Machine-learning estimates, not calculations

## baddeleyite-type HfO2, N on the O sublattice adjacent to the Fe_i defect
estimated HSE06 results
remark: shallow levels aren't counted
E_C − ε(+6/+5): 5.06 eV